melt-quenched amorphous Si0.5Ta0.34Zr0.08Zn0.08O2.09 / ML-r²SCAN+rVV10 (remark: a learned potential made the glass) / modulus of elasticity in tension: 73 GPa
Rb3Sb5O9 (space group P31m, No. 157) / ML-r2SCAN / average electron effective mass: 0.88 m0
ordered Ge0.4375Si0.5625 (space group Pm, No. 6), platinum atom occupying a germanium lattice site (Pt(Ge)) / ML-r²SCAN with HSE06 band edges (remark: further charges may be stable) / transition level ε(0/+) measured from the VBM: 0.08 eV
CdAgBr3 (space group P2_1/m, No. 11) / ML-r²SCAN+rVV10 / shear modulus: 7.4 GPa
interface of In0.4375Ga0.5625P with AlAs0.75Sb0.25 on InP(001) / ML-HSE06 + spin-orbit coupling (remark: this method failed a lab check) / CBM of the second layer relative to the first layer: 0.22 eV
MgZn8InGe (space group C2/m, No. 12) / ML-r2SCAN / Drude plasma frequency: 6.91 eV
polar orthorhombic hafnia-structured HfO2(110) with an Al3Sc(111) overlayer / ML-r²SCAN+rVV10 with HSE06 band edges / n-type barrier height: 1.97 eV
SrZnSbAs (space group I4/mmm, No. 139) / ML-r²SCAN+rVV10 / ΔHf: -0.76 eV atom⁻¹
Pm-3n W(111) with a Pm-3m Ba3SnO(110) overlayer / ML-r²SCAN+rVV10 (remark: this method failed a lab check) / interface separation energy: 1.88 J/m²
Fm-3m LiCl(100)/R-3c Al2O3(0001) heterointerface / ML-r²SCAN+rVV10 with HSE06 band edges / VBM of the film relative to the substrate: 0.10 eV
La4Mn3TaSi4 (space group P-4m2, No. 115) / ML-r²SCAN+rVV10 / shear modulus: 39.6 GPa
Hf3ZrC4 (space group P63/mmc), (10-10) surface / ML-r2SCAN / electron work function: 3.71 eV